ML-HSE06+SOC predicts that GaSb/Hg0.25Cd0.75S0.4375Se0.5625 on InP(001) (remark: this method failed a lab check) has a valence band offset of GaSb with respect to Hg0.25Cd0.75S0.4375Se0.5625 of 1.5 eV.